{"formula": "BiMg₂SbS₄", "sg": "Pmc2₁", "xc": "ML-r2SCAN+D4", "bulk modulus [GPa]": 44}
{"formula": "Hf₃Co₃Ni₉N", "sg": "Pc", "xc": "ML-r2SCAN", "mean linear thermal expansion at 300 K [ppm/K]": 10}
{"formula": "RbLiSO₄", "sg": "P2₁/c", "xc": "ML-r2SCAN", "electronic permittivity": 2.2}
{"formula": "amorphous Mg53Si27Sb20 oxide", "xc": "ML-r2SCAN with HSE06's shift", "remark": "a learned potential made the glass; this method failed a lab check", "predicted Tauc gap [eV]": 4.2}
{"formula": "Al0.6875Ga0.3125As/In0.375Al0.625As0.4375P0.5625 on AlAs0.6875P0.3125(001)", "xc": "ML-HSE06 + SOC", "remark": "this method failed a lab check", "hole barrier from the first layer into the second [eV]": 0.2}
{"formula": "amorphous Bi12Ge9Se79", "xc": "ML-r2SCAN", "remark": "a learned potential made the glass", "static dielectric constant": 13}
{"formula": "amorphous As35Ge25Se40", "xc": "ML-r2SCAN+rVV10", "remark": "a learned potential made the glass", "density [g/cm³]": 4.6}
{"formula": "Mo2B on InP(110)", "xc": "ML-r2SCAN with HSE06 band edges", "remark": "this method failed a lab check", "electron barrier [eV]": 0.3}
{"formula": "Ti₈AlBi₂", "sg": "C2/m", "xc": "ML-r2SCAN", "formation energy [eV per atom]": -0.2}
{"formula": "Ru₂CuZn", "sg": "P4mm", "xc": "ML-PBEsol + SOC", "resistivity at 300 K [μΩ cm]": 18}
{"formula": "amorphous Ga₀.₇₇La₀.₂₃O₁.₀₉₁N₀.₂₇₃", "xc": "ML-r2SCAN with HSE06's shift", "remark": "a learned potential made the glass; this method failed a lab check", "predicted Tauc gap [eV]": 3.5}
{"formula": "Rh5Pt", "sg": "P4/mmm", "case": "(214) surface", "xc": "an ML model of the study of adsorption in HSE06 (starting from r2SCAN's structures)", "adsorption energy of S by HSE06 [eV]": -2.4}
{"formula": "Na₅Ho₄Zr₄O₁₆F", "sg": "I4̄", "case": "at T = 300 K", "xc": "ML-r2SCAN", "isotopically pure lattice thermal conductivity [W/(m K)]": 1.7}
{"formula": "Li₃NbO₄", "sg": "P4₂/mnm", "xc": "ML-HSE06", "predicted band gap [eV]": 5.4}
{"formula": "Zr2Ta3Si3Ge2", "sg": "C2221", "case": "Si migration by the vacancy mechanism, path: the easiest", "xc": "ML-r2SCAN on a learned potential's paths", "migration barrier [eV]": 1.1}
{"formula": "CaTi₂O₆", "sg": "C2/m", "case": "Ca vacancy diffusion, ion charge: 2, path: the easiest", "xc": "ML-r2SCAN on a learned potential's paths", "migration barrier [eV]": 1.4}